A fitted model's guesses for known or invented materials:

- Ge1 Hf1 Ti2(100) slab (P4_2/n, no. 86): ML-r2SCAN surface energy 2.02 J/m2
- As4 Be1 Ga2 Sn1(102) slab (I-4, no. 82): ML-r2SCAN surface energy 0.79 J/m2
- Cl3 Li1 V1(0001) slab (R-3, no. 148): ML-r2SCAN+rVV10 surface energy 0.24 J/m2
- Ti2ZrN3 (Cm), (111) surface: ML-r2SCAN surface energy 1.59 J/m2
- Ir3 Pt3 Ti2(112) slab (Pmmm, no. 47): ML-r2SCAN surface energy 2.48 J/m2
- Ag1 Ca3 Cu8(10-14) slab (R3m, no. 160): ML-r2SCAN surface energy 1.10 J/m2
- PdAg5As (P4/mmm), (101) surface: ML-r2SCAN surface energy 0.89 J/m2
- Ca2La4Ti21 (R-3m), (11-26) surface: ML-r2SCAN surface energy 1.30 J/m2
- Cu2 Mg7 O9(105) slab (I4/mmm, no. 139): ML-PBEsol surface energy 1.08 J/m2
- Ge3 La13 Zn6(311) slab (Cmmm, no. 65): ML-r2SCAN surface energy 0.90 J/m2
- O43 Ru4 Tc9 Tl7(010) slab (Amm2, no. 38): ML-r2SCAN surface energy 0.15 J/m2
- Mg4 O1(60-1) slab (C2/m, no. 12): ML-r2SCAN+rVV10 surface energy 0.80 J/m2